# Learned estimates of DFT results for known or invented materials

Task: estimate the ML model of a dielectric-dependent hybrid + spin-orbit coupling result for Sr0.5Ca0.5SnO3/BaHf0.25Ti0.75O3 on SrTiO3(001) (remark: this method failed a lab check).
Answer: band offset VBM(Sr₀.₅Ca₀.₅SnO₃) − VBM(BaHf₀.₂₅Ti₀.₇₅O₃) -0.80 eV

Task: estimate the ML model of a dielectric-dependent hybrid + spin-orbit coupling result for a KNbO₃/YInO₃ heterostructure, strained to LaScO₃ (001) (remark: this method failed a lab check).
Answer: band offset VBM(KNbO₃) − VBM(YInO₃) 0.16 eV

Task: estimate the ML model of a dielectric-dependent hybrid + spin-orbit coupling result for a BaTiO₃/PbSnO₃ heterostructure, strained to SrHfO₃ (001) (remark: this method failed a lab check).
Answer: band offset VBM(BaTiO₃) − VBM(PbSnO₃) -0.15 eV

Q: What does an ML model of a dielectric-dependent hybrid + spin-orbit coupling give for a β-(AlₓGa₁₋ₓ)₂O₃ (x = 0.625)/β-(InₓGa₁₋ₓ)₂O₃ (x = 0.125) heterostructure, strained to β-Al₁.₂₅Ga₀.₇₅O₃ (2̄01) (remark: this method failed a lab check)?
A: The band offset VBM(β-Al₁.₂₅Ga₀.₇₅O₃) − VBM(β-In₀.₂₅Ga₁.₇₅O₃) is -0.49 eV.

Q: What does an ML model of a dielectric-dependent hybrid + spin-orbit coupling give for a NaₓAg₁₋ₓTaO₃ (x = 0.5)/NaTaO₃ heterostructure, strained to LSAT (001) (remark: this method failed a lab check)?
A: The band offset VBM(Na₀.₅Ag₀.₅TaO₃) − VBM(NaTaO₃) is 1.05 eV.

Q: What does an ML model of a dielectric-dependent hybrid + spin-orbit coupling give for BiAl0.75Ga0.25O3/Sr0.5Ca0.5TiO3 on La0.5Bi0.5Ga0.75In0.25O3(001) (remark: this method failed a lab check)?
A: The band offset VBM(BiAl₀.₇₅Ga₀.₂₅O₃) − VBM(Sr₀.₅Ca₀.₅TiO₃) is 0.62 eV.

Q: What does an ML model of a dielectric-dependent hybrid + spin-orbit coupling give for Ba0.5Pb0.5Hf0.25Ti0.75O3/BaSnO3 on BaHf0.25Sn0.75O3(001) (remark: this method failed a lab check)?
A: The band offset VBM(Ba₀.₅Pb₀.₅Hf₀.₂₅Ti₀.₇₅O₃) − VBM(BaSnO₃) is 0.99 eV.

Task: estimate the ML model of a dielectric-dependent hybrid + spin-orbit coupling result for a SrₓPb₁₋ₓSnO₃ (x = 0.5)/SrₓCa₁₋ₓTiO₃ (x = 0.5) heterostructure, strained to Sr₀.₅Ca₀.₅TiO₃ (001) (remark: this method failed a lab check).
Answer: band offset VBM(Sr₀.₅Pb₀.₅SnO₃) − VBM(Sr₀.₅Ca₀.₅TiO₃) 0.55 eV